Machine-learning estimates, not calculations

| Formula | Theory | Remark | Work of separation [J/m²] |
|---|---|---|---|
| ThO<sub>2</sub>(111) (fluorite structure) covered by Na(110) | ML-predicted r2SCAN+rVV10 | this method failed a lab check: a work of adhesion's change between two substrates | 0.4 |
| hexagonal Tm(0001)/CrB-type TaB(010) interface | ML-predicted r2SCAN+rVV10 | - | 4.1 |
| P63/mmc Sc2O2S(0001) on Pm-3m Mg3NF3(100) | ML-predicted r2SCAN+rVV10 | - | 0.9 |
| P63/mmc Ti2GaN(0001) on P-3m1 NiTe2(0001) | ML-predicted r2SCAN+rVV10 | - | 3 |
| cubic PbS(100)/α-CaF<sub>2</sub>(110) interface | ML-predicted r2SCAN+rVV10 | - | 0.4 |
| tetragonal MnO<sub>2</sub>(100)/sodalite-type Ca<sub>4</sub>Al<sub>6</sub>O<sub>13</sub>(100) interface | ML-predicted r2SCAN+rVV10 | - | 1.1 |
| hexagonal LaGa<sub>2</sub>(10-12)/cubic RuSe<sub>2</sub>(100) interface | ML-predicted r2SCAN+rVV10 | this method failed a lab check: work of separation | 1.9 |
| tetragonal LiOH(001)/MoSi2-type OsAl<sub>2</sub>(001) interface | ML-predicted r2SCAN+rVV10 | - | 0.6 |
| P6/mmm AlB2(0001) on P63/mmc Sc2O2S(0001) | ML-predicted r2SCAN+rVV10 | this method failed a lab check: work of separation | 0.7 |
| NiSi(011) (MnP structure) covered by Cu<sub>3</sub>Au(111) | ML-predicted r2SCAN+rVV10 | this method has passed no lab check, and failed one on pairs that react | 2.8 |
| cubic TaC(100)/NaCl-type LiI(100) interface | ML-predicted r2SCAN+rVV10 | this method failed a lab check: work of separation | 0.4 |
| P21/m MoTe2(001) on Pmn21 AgCd2GaS4(110) | ML-predicted r2SCAN+rVV10 | this method failed a lab check: work of separation | 0.3 |
| TaN-terminated TaN(11−21) (ε-TaN structure) covered by V(110) | ML-predicted r2SCAN+rVV10 | this method has passed no lab check, and failed one on pairs that react | 4.1 |
| tetragonal MoSi<sub>2</sub>(101)/body-centered cubic K(110) interface | ML-predicted r2SCAN+rVV10 | - | 1.2 |
| rhombohedral CdCl<sub>2</sub>(0001)/rhombohedral GeSb<sub>2</sub>Te<sub>4</sub>(0001) interface | ML-predicted r2SCAN+rVV10 | - | 0.2 |
| Li<sub>2</sub>SiO<sub>3</sub>(100) (lithium metasilicate structure) covered by Pt(001) | ML-predicted r2SCAN+rVV10 | this method failed a lab check: a work of adhesion's change between two substrates | 0.6 |
| tetragonal Nb<sub>4</sub>N<sub>5</sub>(001)/cubic RbCl(100) interface | ML-predicted r2SCAN+rVV10 | this method failed a lab check: work of separation | 0.6 |
| cubic LiZn(111)/cubic Yb(111) interface | ML-predicted r2SCAN+rVV10 | - | 1.3 |
| tetragonal Zr<sub>2</sub>Ni(101)/orthorhombic Sr<sub>2</sub>PdO<sub>3</sub>(001) interface | ML-predicted r2SCAN+rVV10 | this method failed a lab check: work of separation | 2 |
| Pnma InSbS3(001) on Pnma MoO3(100) | ML-predicted r2SCAN+rVV10 | - | 0.2 |
| C2/m Hf2Te(100) on Fm-3m Cu(110) | ML-predicted r2SCAN+rVV10 | - | 2.3 |
| rutile-type RuO<sub>2</sub>(100)/bixbyite Dy<sub>2</sub>O<sub>3</sub>(110) interface | ML-predicted r2SCAN+rVV10 | this method failed a lab check: work of separation | 1.5 |
| Pmc21 ScAlN2(110) [wurtzite (10-10)] on P3221 SiO2(10-11) | ML-predicted r2SCAN+rVV10 | - | 2.7 |
| body-centered cubic Ta(110)/tetragonal CuGaSe<sub>2</sub>(101) interface | ML-predicted r2SCAN+rVV10 | this method failed a lab check: work of separation | 2.5 |
| tetragonal TbPO<sub>4</sub>(100)/B3 AlSb(110) interface | ML-predicted r2SCAN+rVV10 | - | 0.9 |
| CuAu-I-type MnPt(101)/anti-Ruddlesden-Popper Na<sub>4</sub>OI<sub>2</sub>(001) interface | ML-predicted r2SCAN+rVV10 | this method failed a lab check: work of separation | 0.5 |
| cubic ScSb(100)/hexagonal Co(0001) interface | ML-predicted r2SCAN+rVV10 | - | 2.4 |
| orthorhombic Ag<sub>3</sub>PS<sub>4</sub>(010)/orthorhombic GeS(100) interface | ML-predicted r2SCAN+rVV10 | - | 0.4 |
| P63mc AlN(11-20) on R-3m Sr3V2O8(0001) | ML-predicted r2SCAN+rVV10 | - | 1.2 |
| trigonal Mg<sub>4</sub>Ta<sub>2</sub>O<sub>9</sub>(0001)/trigonal BeF<sub>2</sub>(10-10) interface | ML-predicted r2SCAN+rVV10 | - | 1.3 |
| P4/mmm CoPt(100) on Cmce Ga(111) | ML-predicted r2SCAN+rVV10 | - | 3.8 |
| CsCl-type TiRe(111)/rhombohedral KBrO<sub>3</sub>(11-20) interface | ML-predicted r2SCAN+rVV10 | this method failed a lab check: work of separation | 5.5 |